Predictions of a model fitted to DFT for known or invented materials (not first-principles results):

ML-r2SCAN+U and HSE06 run on Ba4Ge2O7 in #64 finished: integrated intensity of the strongest infrared absorption band = 1542 km/mol
ML-r²SCAN run on BiAlO4 in Cmmm finished: integrated intensity of the strongest infrared absorption band = 1659 km/mol
ML-r²SCAN run on WLa2O6 in #2 finished: integrated intensity of the strongest infrared absorption band = 1256 km/mol
ML-r2SCAN+U and HSE06 run on Ba3SnTa2O9 in C2/m finished: integrated intensity of the strongest infrared absorption band = 3582 km/mol
ML-r²SCAN run on Zn2CdO3 in #164 finished: integrated intensity of the strongest infrared absorption band = 2126 km/mol
ML-r²SCAN run on KBiW2O8 (potassium bismuth tungstate) in #82 finished: integrated intensity of the strongest infrared absorption band = 4441 km/mol
ML-r2SCAN+U and HSE06 run on NiTeO3 (nickel tellurite) in #62 finished: integrated intensity of the strongest infrared absorption band = 670 km/mol
ML-r2SCAN+rVV10 and r2SCAN run on Au2Al2SeTe3 in #31 finished: integrated intensity of the strongest infrared absorption band = 497 km/mol
ML-r²SCAN run on CuSc5Se8 in #216 finished: integrated intensity of the strongest infrared absorption band = 3032 km/mol
ML-r2SCAN and HSE06 run on Ga7Nb8BO32 in #8 finished: integrated intensity of the strongest infrared absorption band = 4106 km/mol
ML-PBEsol+U run on CaRuO4 in #82 finished: integrated intensity of the strongest infrared absorption band = 1609 km/mol
ML-r²SCAN run on Ca2SbYO6 in #14 finished: integrated intensity of the strongest infrared absorption band = 957 km/mol
ML-r2SCAN+rVV10 and r2SCAN run on FeOBr (iron(III) oxybromide) in #59 finished: integrated intensity of the strongest infrared absorption band = 1163 km/mol
ML-r2SCAN and HSE06 run on Gd3NiAlS7 in P63 finished: integrated intensity of the strongest infrared absorption band = 958 km/mol
ML-r2SCAN+U+rVV10 and HSE06 run on Mn10P2HO20 in P21 finished: integrated intensity of the strongest infrared absorption band = 2872 km/mol
ML-r²SCAN run on NaMgAlH6 in #150 finished: integrated intensity of the strongest infrared absorption band = 2927 km/mol
ML-r2SCAN+U and HSE06 run on Ni2FeTa2O8 in #15 finished: integrated intensity of the strongest infrared absorption band = 1548 km/mol
ML-r²SCAN run on BaNb2O3(AsO4)2 in #167 finished: integrated intensity of the strongest infrared absorption band = 5593 km/mol
ML-r²SCAN run on AuBr (gold monobromide) in #216 finished: integrated intensity of the strongest infrared absorption band = 47 km/mol
ML-r2SCAN+U and HSE06 run on YFeS2O9 in Immm finished: integrated intensity of the strongest infrared absorption band = 2643 km/mol
ML-r2SCAN+U+rVV10 and HSE06 run on Fe(N2H5)2(GeO4)2 in #164 finished: integrated intensity of the strongest infrared absorption band = 3664 km/mol
ML-r²SCAN run on CsRb2Be6Cl15 in #119 finished: integrated intensity of the strongest infrared absorption band = 1837 km/mol
ML-r²SCAN run on CaZnO2 in #31 finished: integrated intensity of the strongest infrared absorption band = 585 km/mol
ML-r²SCAN run on Ca2Bi7I in #198 finished: integrated intensity of the strongest infrared absorption band = 714 km/mol